crystal, theory, interfacial energy per unit area (γ_int) [J/m²]
PdCu/SiGe(100) stack, ML-r2SCAN meta-GGA, -0.87